formula, space group, functional, r2SCAN gap with the coupling [eV]
Ba₂HfAs₆PdSe₁₁O₂, "C2, No. 5", ML-r2SCAN + spin-orbit coupling, 1.01
C₁₂H₁₂BIN₂O₃, "P-1, No. 2", ML-r2SCAN + spin-orbit coupling, 2.90